ScSn2/ZnO(0001) interface by ML-r2SCAN with HSE06 band edges (remark: this method failed a lab check) → electron barrier -0.60 eV
HfGa2 on GaN(10-10) by ML-r2SCAN with HSE06 band edges (remark: this method failed a lab check) → electron barrier 0.56 eV
YPb2 on Ge(001) by ML-r2SCAN with HSE06 band edges (remark: this method failed a lab check) → electron barrier 0.24 eV
Nb2Se/c-BN(001) interface by ML-r2SCAN with HSE06 band edges (remark: this method failed a lab check) → electron barrier 3.33 eV
RuZn3/AlN(000-1) interface by ML-r2SCAN with HSE06 band edges (remark: this method failed a lab check) → electron barrier 3.23 eV
Sc3FeC4 on Ge(111) by ML-r2SCAN with HSE06 band edges (remark: this method failed a lab check) → electron barrier 0.46 eV
WC on AlGaSb2(001) by ML-r2SCAN with HSE06 band edges (remark: this method failed a lab check) → electron barrier 0.44 eV
NiSi2/α-Ga2O3(0001) interface by ML-r2SCAN with HSE06 band edges (remark: this method failed a lab check) → electron barrier 0.56 eV
LaRh2 on GaN(0001) by ML-r2SCAN with HSE06 band edges (remark: this method failed a lab check) → electron barrier 1.01 eV
TiSb2/diamond(100) interface by ML-r2SCAN with HSE06 band edges (remark: this method failed a lab check) → electron barrier 3.92 eV
PdPb2 on InAs(001) by ML-r2SCAN with HSE06 band edges (remark: this method failed a lab check) → electron barrier -0.33 eV
Hf2Ga/CdSe(0001) interface by ML-r2SCAN with HSE06 band edges (remark: this method failed a lab check) → electron barrier -0.56 eV
YPt2 on 3C-SiC(001) by ML-r2SCAN with HSE06 band edges (remark: this method failed a lab check) → electron barrier 0.66 eV
Y2C/α-Ga2O3(0001) interface by ML-r2SCAN with HSE06 band edges (remark: this method failed a lab check) → electron barrier -0.07 eV
RhPb2/SiGe(110) interface by ML-r2SCAN with HSE06 band edges (remark: this method failed a lab check) → electron barrier 0.76 eV
WP2/CdSe(10-10) interface by ML-r2SCAN with HSE06 band edges (remark: this method failed a lab check) → electron barrier 0.06 eV
HfC/ZnTe(110) interface by ML-r2SCAN with HSE06 band edges (remark: this method failed a lab check) → electron barrier 0.90 eV
YRh5 on 6H-SiC(000-1) by ML-r2SCAN with HSE06 band edges (remark: this method failed a lab check) → electron barrier 0.92 eV
ReSi/6H-SiC(000-1) interface by ML-r2SCAN with HSE06 band edges (remark: this method failed a lab check) → electron barrier 1.33 eV
Pt2Ge on β-Ga2O3(100) by ML-r2SCAN with HSE06 band edges (remark: this method failed a lab check) → electron barrier 0.81 eV
TaCo2Ga on GaN(10-10) by ML-r2SCAN with HSE06 band edges (remark: this method failed a lab check) → electron barrier 0.79 eV
ScGe/F-terminated diamond(110) interface by ML-r2SCAN with HSE06 band edges (remark: this method failed a lab check) → electron barrier 0.99 eV
HfGa3/Ge(111) interface by ML-r2SCAN with HSE06 band edges (remark: this method failed a lab check) → electron barrier 0.56 eV
LaZn4/CdS(10-10) interface by ML-r2SCAN with HSE06 band edges (remark: this method failed a lab check) → electron barrier -0.12 eV